Machine-learning estimates, not calculations

SrTe(100)/YNiBi(100) / surrogate r2SCAN+rVV10 / work of separation: 1.34 J/m²
Ta3N5(001)/AgAlS2(110) / surrogate r2SCAN+rVV10 / work of separation: 1.86 J/m²
C2/m Pt3Si(110) on R-3 NaBiO3(0001) / surrogate r2SCAN+rVV10 (remark: this method failed a lab check: work of separation) / work of separation: 2 J/m²
CuS2(100)/Ni3S2(10-11) / surrogate r2SCAN+rVV10 / work of separation: 1.34 J/m²
Fm-3m CoSi2(111) on Fm-3m Co(111) / surrogate r2SCAN+rVV10 / work of separation: 4 J/m²
SnTe(100)/SiO2(110) [I-42d] / surrogate r2SCAN+rVV10 / work of separation: 0.78 J/m²
RuAl(110) bonded to TiSi-terminated Ti5Si3(10−11) / surrogate r2SCAN+rVV10 (remark: this method has passed no lab check, and failed one on pairs that react) / work of separation: 3.67 J/m²
Fd-3m YPt2(111) on Pm-3m TiIr3(100) / surrogate r2SCAN+rVV10 / work of separation: 4.49 J/m²
YSi(111)/CdCl2(0001) / surrogate r2SCAN+rVV10 (remark: this method failed a lab check: work of separation) / work of separation: 0.41 J/m²
P4/mmm PdHg(110) on Fm-3m Ca(100) / surrogate r2SCAN+rVV10 / work of separation: 1.91 J/m²
Cr(110) on AlF3(10−10) (rhombohedral trifluoride structure) / surrogate r2SCAN+rVV10 (remark: this method failed a lab check: a work of adhesion's change between two substrates) / work of separation: 0.92 J/m²
Nb3Ge(111)/MgCl2(0001) / surrogate r2SCAN+rVV10 (remark: this method failed a lab check: work of separation) / work of separation: 0.46 J/m²
F-43m SiC(100) on P42/mnm FeGa3(001) / surrogate r2SCAN+rVV10 / work of separation: 4.17 J/m²
hexagonal MoS2(0001)/Rb2Se(110) / surrogate r2SCAN+rVV10 / work of separation: 0.31 J/m²
Pnma NiGe(101) on Pm-3m TlBr(110) / surrogate r2SCAN+rVV10 (remark: this method failed a lab check: work of separation) / work of separation: 0.87 J/m²
Er(0001)/Pt2Si3(0001) / surrogate r2SCAN+rVV10 / work of separation: 3.79 J/m²
CsBr(100)/Ca4Al6O13(100) / surrogate r2SCAN+rVV10 / work of separation: 0.55 J/m²
Pm-3m LaPd3(110) on I4/mcm Ta5Ge3(110) / surrogate r2SCAN+rVV10 / work of separation: 3.71 J/m²
BaPd(010)/BaCO3(100) / surrogate r2SCAN+rVV10 (remark: this method failed a lab check: work of separation) / work of separation: 0.55 J/m²
Im-3m Ta(111) on P63/mmc Ti2AlC(0001) / surrogate r2SCAN+rVV10 / work of separation: 4.01 J/m²
Im-3m Na(110) on Pmc21 InGaN2(100) [wurtzite (11-20)] / surrogate r2SCAN+rVV10 (remark: this method failed a lab check: work of separation) / work of separation: 1.2 J/m²
AlB2(0001)/hexagonal BN(0001) / surrogate r2SCAN+rVV10 (remark: this method failed a lab check: work of separation) / work of separation: 0.38 J/m²
rhombohedral InSe(0001)/Sr2NBr(0001) / surrogate r2SCAN+rVV10 / work of separation: 0.16 J/m²
NiAs(10-11)/V3S(110) / surrogate r2SCAN+rVV10 / work of separation: 2.88 J/m²
In(101) bonded to Ni2Si(100) / surrogate r2SCAN+rVV10 (remark: this method has passed no lab check, and failed one on pairs that react) / work of separation: 2.13 J/m²
WSi2(001)/VRh3(110) / surrogate r2SCAN+rVV10 / work of separation: 4.98 J/m²
TaAs(103)/TmIn3(100) / surrogate r2SCAN+rVV10 / work of separation: 1.8 J/m²
Ag(111) bonded to Ti-terminated Ti3SiC2(0001) / surrogate r2SCAN+rVV10 (remark: this method has passed no lab check, and failed one on pairs that react) / work of separation: 3.31 J/m²
Zn(0001) on ZrN(110) (rock salt structure) / surrogate r2SCAN+rVV10 (remark: this method has passed no lab check, and failed one on pairs that react) / work of separation: 2.23 J/m²
TiSi2(111) [Fddd]/Ti2O(01-11) / surrogate r2SCAN+rVV10 / work of separation: 2.8 J/m²
Pt2Te3(0001)/BaCu4S3(010) / surrogate r2SCAN+rVV10 (remark: this method failed a lab check: work of separation) / work of separation: 0.41 J/m²
CuS2(100)/NbO(110) / surrogate r2SCAN+rVV10 / work of separation: 2.28 J/m²